SrFeCl0.09O2.91's room-temperature ML-estimated band gap is 2.50 eV.

Just to confirm, the room-temperature ML-estimated band gap E_g of Cu1 Dy3 Se7 Sn1 (P6_3) is 1.36 electron-volts.

Specification: ML-estimated band-gap energy of Bi1 K1 O1 S1, 1.64 eV

Specification: ML-estimated band gap energy of Cu1 Ho2 O4 (I4/mmm), 1.60 electronvolts

By comparison, the ML-estimated bandgap of GaN0.95P0.05 is 2.98 eV.

Fm-3m Cu0.45Mg0.55S has an ML-estimated E_g of 1.55 electron volts.

Key facts about Cs4 La2 O6 Sr1
• ML-estimated band gap: 4.2 eV

Na0.2Li0.8AsF6's room-temperature ML-estimated fundamental band gap is 8.00 electronvolts.